Machine-learning estimates for real and hypothetical materials (not simulated directly)

| Compound | Space group | Case | Functional | Remark | Result |
|---|---|---|---|---|---|
| amorphous SiO2–HfO2 dielectric stack incorporating a layer of Li–Ti–O with cation fractions of 75% Li and 25% Ti | - | - | ML-DFT (r2SCAN) | a learned potential made the glass; this method failed a lab check; the HfO2 is largely crystalline | threshold-voltage change (ΔVTH) -0.780 V |
| Ge3SbO6 | R3 | - | ML-r2SCAN+U | without LO-TO splitting | highest Γ-point phonon frequency 798 cm⁻¹ |
| CuNi6V | P-6m2 | (10-11) facet | ML-DFT (r2SCAN) | - | specific surface energy 2.49 J/m² |
| W3Pb3Ni2BeO15 | I-42m | - | ML-HSE06, on the structure from r2SCAN+U | - | optical dielectric constant ε∞ calculated with HSE06 4.98 |
| beryllium (Be) | P63/mmc | Ir at infinite dilution | ML-DFT (r2SCAN) | - | heat of solution ΔH_sol from the pure element -0.96 eV |
| YCo5–AlGaN2(000-1) interface | - | - | ML-r2SCAN with HSE06 band edges | this method failed a lab check | n-type Schottky barrier height 2.00 eV |
| GeCaS3 | P21/m | (10-2) facet, from the bulk band edges | ML-hybrid DFT (HSE06) | - | ionization potential 6.56 eV |
| MgKFr3SbP | P4/nmm | (001) facet | ML-DFT (r2SCAN) | - | ionization potential 1.71 eV |
| Ge9Se16F4 | I-4 | - | ML-r2SCAN+rVV10 | - | predicted E_gap 1.95 eV |
| SmSO3Cl | Pnma | - | ML-hybrid DFT (HSE06) | 4f levels left out | predicted E_gap 6.41 eV |
| PtNi4 | Imma | (101) facet | ML-DFT (r2SCAN) | - | specific surface energy 2.06 J/m² |
| BaHfxTi1−xO3 (x = 0.25)/KxNa1−xTaO3 (x = 0.5) heterojunction, pseudomorphic on LSAT(001) | - | - | an ML model of a dielectric-dependent hybrid + spin-orbit coupling | this method failed a lab check | CBM of K0.5Na0.5TaO3 relative to BaHf0.25Ti0.75O3 0.27 eV |
| KxNa1−xTaO3 (x = 0.5)/SrSnO3 heterojunction, pseudomorphic on PrScO3(001) | - | - | an ML model of a dielectric-dependent hybrid + spin-orbit coupling | this method failed a lab check | VBM of K0.5Na0.5TaO3 relative to SrSnO3 0.53 eV |
| K0.5Na0.5TaO3/KTa0.25Nb0.75O3 on NaNbO3(001) | - | - | an ML model of a dielectric-dependent hybrid + spin-orbit coupling | this method failed a lab check | VBM of K0.5Na0.5TaO3 relative to KTa0.25Nb0.75O3 -0.15 eV |
| tungsten (W) | Pm-3n | In at infinite dilution | ML-DFT (r2SCAN) | - | heat of solution ΔH_sol from the pure element 1.91 eV |
| MoYBaKO6 | F-43m | - | ML-r2SCAN+rVV10 | - | predicted E_gap 2.21 eV |